(011)-oriented barium pyrophosphate surface [Amm2, No. 38], from the bulk band edges by ML-DFT-HSE06 => VBM depth below vacuum 5.83 eV
Mg4As2O9 [P-3c1], (10-10) surface, from the bulk band edges by ML-DFT-r2SCAN => VBM depth below vacuum 6.57 eV
(001)-oriented Ca2S2F2 surface [C2/m, No. 12], from the bulk band edges by ML-DFT-r2SCAN => VBM depth below vacuum 5.82 eV
(121)-oriented ZnTlCsF6 surface [Imma, No. 74], from the bulk band edges by ML-DFT-HSE06 => VBM depth below vacuum 8.61 eV